Estimates, from a fitted model

# ML-estimated c-axis lattice constant [nm]; ML-estimated formation enthalpy [eV per atom]; ML-estimated characteristic Debye temperature [K]; ML-estimated Young modulus [GPa]
DySi2Mo3 (space group P6/mmm) = 0.505 -0.49 423 245
Zn2Co12P7 (space group P-6) = 0.3752 -0.56 467 226
Pb0.29Bi0.5Ti0.5Co0.71O3 (space group P4mm) = 0.882 -1.87 344 124
Mo0.768Ti0.032B1.88C0.12 (space group P6/mmm) = 0.627 -0.34 799 441
FeY6P2 (space group P-62m) = 0.4815 -0.82 300 109
Cu9CaGe4 (space group I4/mcm) = 0.865 -0.15 323 124
Dy2Te2Pb (space group P4/mbm) = 0.888 -1.26 167 59
TlS2Sb2 (space group I4/mmm) = 1.623 -0.29 173 34.0
InZnLa3S7 (space group P6_3) = 0.669 -1.87 268 72
Mn2.5Fe0.54Al0.46P0.5 (space group P6/mmm) = 0.656 -0.35 452 191
PdTmSe (space group P4/nmm) = 0.713 -1.33 216 91
Ga6Te (space group R-3m) = 1.504 -0.16 249 76
Rb2NaDyBr6 (space group I4/mmm) = 1.384 -2.10 146 21.0
Ag3As0.73Sb0.27S3 (space group R3c) = 0.928 -0.17 135 19.7
Gd5As4 (space group I4/m) = 0.764 -1.48 244 99
RuBa4 (space group I4_1/amd) = 1.455 0.02 97.6 14.1
CuCa2H2Br3O2 (space group I4_1/acd) = 1.532 -1.85 215 34.4
SF3 (space group R-3c) = 0.950 -1.60 165 11.3
Ir3Sn5 (space group P-4n2) = 0.659 -0.34 230 139
GaBa3Cs3Sb4 (space group P6_3mc) = 1.076 -0.86 134 24.8
NdFe0.01Co0.99AsO (space group P4/nmm) = 0.820 -1.90 338 134
CuIr2Te3.5S0.5 (space group P-3m1) = 0.953 -0.29 168 70
Ba2NBr (space group R-3m) = 2.602 -1.52 188 51
Nb2P0.3As0.7C (space group P63/mmc) = 1.249 -0.78 533 328
Cu4Cd2Pr (space group I4/mmm) = 0.737 -0.19 256 94
Mn4Cr2CeGe6 (space group P6/mmm) = 0.737 -0.31 429 204
Cr2Ni0.9Co0.1O4 (space group I4_1/amd) = 0.939 -2.08 506 168
CePtCaO6 (space group P312) = 0.545 -2.30 363 131
RhSnSm (space group P-62m) = 0.3996 -0.91 246 105
GaCa2Ge2 (space group P4/mbm) = 0.4932 -0.57 320 81
NbSe1.77S0.23 (space group P6_3/mmc) = 1.803 -1.00 227 70
PbPt2Lu2 (space group P4/mbm) = 0.4077 -1.04 186 109